Surrogate-model predictions

| compound | functional | remark | result |
|---|---|---|---|
| Sn(100) on top of TiSi2(111) (C54 type) | surrogate r2SCAN+rVV10 | this method has passed no lab check, and failed one on pairs that react | ideal work of separation (W_sep) 1.11 J m⁻² |
| Nb(110) on top of MgGeN2(010) | surrogate r2SCAN+rVV10 | this method failed a lab check: work of separation | separation work 2.9 J m⁻² |
| YPd3(110) on top of LiGa(100) | surrogate r2SCAN+rVV10 | - | separation work 2.9 J m⁻² |
| FeAs2(010) on top of CaPdF6(11-20) | surrogate r2SCAN+rVV10 | - | separation work 1.9 J m⁻² |
| Nb2C(100) on top of PbSe(100) | surrogate r2SCAN+rVV10 | this method failed a lab check: work of separation | separation work 2.17 J m⁻² |
| NbPd3(001) on top of Mg2NF(001) | surrogate r2SCAN+rVV10 | this method failed a lab check: work of separation | separation work 2.05 J m⁻² |
| Ti2C(100) on top of YbIn(100) | surrogate r2SCAN+rVV10 | - | separation work 2.41 J m⁻² |
| Sr2Ge(001) on top of MgTiO3(01-12) | surrogate r2SCAN+rVV10 | - | separation work 1.05 J m⁻² |